# Neural-network predictions for possibly hypothetical materials (not first-principles results)

Task: estimate the ML-r²SCAN+rVV10 result for Sr(001)/B-terminated Ta2B(001) (remark: this method failed a lab check).
Answer: work of separation 1.90 J/m^2